Values estimated by a neural network for real and hypothetical materials (not calculations):

formula	space group	case	functional	remark	result
Cs3BrF2	P-3m1	-	ML-HSE06 hybrid DFT	-	estimated band gap 5.85 eV
interface of In0.375Ga0.625As0.3125P0.6875 with Ge, strained to In0.5Al0.5As (001)	-	-	ML-HSE06 + SOC	this method failed a lab check	valence band offset ΔE_v (positive if lower in Ge) -0.74 eV
ordered Cd0.5Mg0.5S	Pmn21	temperature: 300 K	ML-r2SCAN meta-GGA	-	isotopically pure lattice thermal conductivity 8.4 W/m·K
MgLa2Te4	I-42d	-	ML-r2SCAN+rVV10	-	bulk modulus 49.0 GPa
AlRhNi6	P4/mmm	-	ML-r2SCAN meta-GGA	-	E_f -0.19 eV per atom
ordered Bi2Te0.5Se2.5	C2/m	-	ML-r2SCAN+rVV10	-	hole effective mass 0.44 m_0
PtScGe3	Cmmm	-	ML-r2SCAN+rVV10	-	bulk modulus 117 GPa
interface of PbHfO3 with K0.5Ag0.5NbO3, strained to Ba0.5Pb0.5Sn0.5Ti0.5O3 (001)	-	-	an ML model of a dielectric-dependent hybrid + SOC	this method failed a lab check	valence band offset ΔE_v (positive if lower in K0.5Ag0.5NbO3) 0.45 eV
(114)-oriented Al3Pd3RhAs surface	P4/nmm	-	ML-r2SCAN meta-GGA	-	surface energy 1.08 J m⁻²
tetragonal BaTe3 (100)/rhombohedral ScAlCO (01-12)	-	-	ML-r2SCAN+rVV10 with HSE06 band edges	-	valence band offset ΔE_v (positive if lower in ScAlCO) -0.76 eV
BaFe5Zn2	Immm	(121) surface	ML-r2SCAN meta-GGA	-	surface energy 1.13 J m⁻²
Ru-doped Mo at 550 K	-	-	ML-r2SCAN meta-GGA	-	free energy of solute segregation to grain boundaries -0.96 eV